| compound | symmetry | case | functional | remark | result |
|---|---|---|---|---|---|
| Ca7Mg8Te14PbS2 | P-1 | - | ML-r2SCAN+rVV10 | - | bulk elastic modulus 47.5 GPa |
| ordered Ba0.25Ca0.75F2 | I4_1/a | - | ML-r²SCAN | - | static ε_r 9.0 |
| amorphous 47SiO2-32BaO-21ZrO2 (mol%) | - | - | ML-r2SCAN with HSE06's shift | a learned potential made the glass; this method failed a lab check | predicted optical gap E_opt from Tauc extrapolation 5.73 eV |
| GaAs1−xSbx (x = 0.5)/InxAl1−xAs (x = 0.9375) heterojunction on a (110) InP substrate | - | - | ML-HSE06 + SOC | this method failed a lab check | valence band offset (GaAs0.5Sb0.5 relative to In0.9375Al0.0625As) 0.23 eV |
| BNO4 | P2_1 | - | ML-r²SCAN | - | average LTC at 300 K excluding isotope scattering, from r2SCAN Boltzmann transport calculations 3.10 W/m·K |
| amorphous 70.6La2O3-12.8Al2O3-16.5ZrO2 (mol%) | - | - | ML-r2SCAN+rVV10 | a learned potential made the glass | volumetric mass density 5.87 g/cm^3 |
| Rb6SrF8 | P1 | - | ML-r²SCAN | - | hole eff. mass 13.6 m_e |
| ScGe on AlGaAs2(001) | - | - | ML-r2SCAN with HSE06 band edges | this method failed a lab check | n-type Schottky barrier 0.65 eV |
| stack with a mixed oxide of vanadium (50%) and phosphorus (50%) between amorphous SiO2 and amorphous HfO2 | - | - | ML-r²SCAN | a learned potential made the glass; this method failed a lab check; the HfO2 is largely crystalline | gate threshold voltage shift -0.370 V |
| amorphous 35.1Al2O3-48.6ZnO-16.2SnO2 (mol%) | - | - | ML-r2SCAN with HSE06's shift | a learned potential made the glass; this method failed a lab check | predicted optical gap E_opt from Tauc extrapolation 3.47 eV |
| NbAsO2N2 | I4_1md | - | ML-HSE | - | predicted E_g 1.78 eV |
| MnSb/a-SiO2 interface | - | - | ML-r²SCAN | a learned potential made the glass; this method failed a lab check | eWF 4.56 eV |
| single-layer BiOI/NiSi2 (111) | - | - | ML-r2SCAN+rVV10 with HSE06 band edges | this method failed a lab check | n-type Schottky barrier -0.25 eV |
| PdGa deposited on GaN (10-10) | - | - | ML-r²SCAN | - | interfacial energy per unit area (γ_int) 1.60 J/m² |
| Al3Si4Sb3 | R-3m | - | ML-r2SCAN+rVV10 | - | predicted E_g 0.05 eV |
| amorphous 62SnO2-27SiO2-11MgO (mol%) | - | - | ML-r2SCAN+rVV10 | a learned potential made the glass | volumetric mass density 5.12 g/cm^3 |
| ordered CaTe0.75Se0.25 | R3m | neutral V_Ca, Ca-rich | ML-r2SCAN+rVV10 | - | formation energy E_f 5.63 eV |
| CaCu2Sn2 | I4/mmm | (103) facet | ML-r²SCAN | - | hydrogen adsorption energy calculated with the r²SCAN functional 0.01 eV |
| Zn2SnO4 | I-42m | (001) facet, from the bulk band edges | ML-HSE | - | ionisation energy 7.55 eV |
| SbOF | Pnma | N_O | ML-HSE | further charges may be stable | (0/+1) thermodynamic transition level above the valence band edge 0.63 eV |
| amorphous 85.1SiO2-8.5TiO2-3.7B2O3-2.7Al2O3 (mol%) | - | - | ML-r2SCAN+rVV10 | a learned potential made the glass | volumetric mass density 2.27 g/cm^3 |
| MgAl2O4 | Fd-3m | (110) surface | ML-r2SCAN+rVV10 | - | ionisation energy 6.30 eV |
| C2/c CaAl4O7 (110)/P4_2/m La2Pd2O5 (100) heterostructure | - | - | ML-r2SCAN+rVV10 with HSE06 band edges | - | valence band offset (CaAl4O7 relative to La2Pd2O5) -1.21 eV |
| In2NpCl3F3 | Amm2 | - | ML-r²SCAN | - | hole eff. mass 1.07 m_e |
| Ca5YWO7F5 | I-4m2 | - | ML-r2SCAN+rVV10 | - | shear modulus μ 56 GPa |
| Rb4LiSi2Ag3Se8 | Fddd | - | ML-r²SCAN | - | formation enthalpy -0.93 eV/atom |
| B2P2O7F2 | C2 | (11-1) surface, from the bulk band edges | ML-HSE | - | ionisation energy 11.00 eV |
| ZrS3 | P2_1/m | Br_S, in the growth that favours it most | ML-r2SCAN+rVV10 with HSE06 band edges | further charges may be stable | formation energy ΔE_f with the Fermi level at the center of the bandgap 0.89 eV |
| amorphous Si51B43Hf6 oxide | - | - | ML-r2SCAN with HSE06's shift | a learned potential made the glass; this method failed a lab check | predicted optical gap E_opt from Tauc extrapolation 7.04 eV |
| stack with a mixed oxide of scandium (50%) and tellurium (50%) between amorphous SiO2 and amorphous HfO2 | - | - | ML-r²SCAN | a learned potential made the glass; this method failed a lab check; the HfO2 is largely crystalline | gate threshold voltage shift -0.478 V |
| In0.5Al0.5As0.5Sb0.5/MgSe0.75Te0.25 on InP(110) | - | - | ML-HSE06 + SOC | this method failed a lab check | conduction band offset (MgSe0.75Te0.25 relative to In0.5Al0.5As0.5Sb0.5) 0.23 eV |
| AuIn2BSe2 | I-4m2 | (001) facet | ML-r2SCAN+rVV10 | - | surface energy 0.40 J/m² |